Surrogate-model predictions

Crystal & Theory & Separation work [J m-2] \\
\hline
Hf₃AlN (021) on a Zr₃AlN (021) substrate & estimated r²SCAN+rVV10 & 4.8 \\